Surrogate-model predictions

When the Zn(Zr)–v(Zr) center in baddeleyite (zirconium dioxide) is calculated with estimated hybrid DFT (HSE06) (remark: shallow levels aren't counted), the trap level Et − Ev (−4/−2) is 2.32 eV.